Surrogate-model predictions

According to surrogate HSE06, interstitial K directly beside the P_Hf substitutional defect in monoclinic HfO2 in P21/c (remark: shallow levels aren't counted) has a location of ε(0/-2) above the valence band edge of 4.66 eV. According to ML-estimated HSE06, Ge on the C site paired with substitutional Zn on the C sublattice in 4H-SiC (remark: shallow levels aren't counted) has a transition level above valence band (0/-1) of 1.47 eV.